Estimated by a model fitted to DFT

Calculations on a film of cubic LiF (100) on cubic InAs (100) with surrogate r²SCAN+rVV10 yield an interfacial work of separation of 0.3 J m⁻².